Output of a DFT surrogate for possibly hypothetical materials (not calculations)

We ran ML-HSE06 on Zn2InAuO5 (P63/mmc) and found that its estimated minimum direct band gap is 2.4 eV.
We ran ML-r2SCAN+rVV10 on Fe(110) on Ta2Si(101) (CuAl2 structure) and found that its interfacial spacing d is 1.9 Å.
When BaRhPdZn5 (Imm2) is calculated with ML-r2SCAN, the dip reflectivity R<sub>dip</sub> is 50 %.
We ran ML-r2SCAN on intermetallic Mn<sub>2</sub>Au<sub>2</sub>Co (P4/mbm) and found that its imaginary part of the interband dielectric function at 1.25 eV is 29.
We ran ML-r2SCAN on intermetallic Y<sub>3</sub>Mg<sub>4</sub>Ru (P4/mmm) and found that its transverse speed of sound is 2.7 km s⁻¹.
We ran ML-r2SCAN on ZnP<sub>2</sub>Te<sub>2</sub>O<sub>10</sub> (P1) (T = 300 K) and found that its percent of lattice heat conduction due to interband phonon tunneling is 16.
When Sr2SnSi (P21/m) is calculated with ML-r2SCAN, the R at λ = 650 nm is 38 %.
When intermetallic BaRaHf<sub>2</sub>Ag<sub>2</sub> (P-3m1) is calculated with ML-r2SCAN, the imaginary part of the interband dielectric function at 0.5 eV is 38.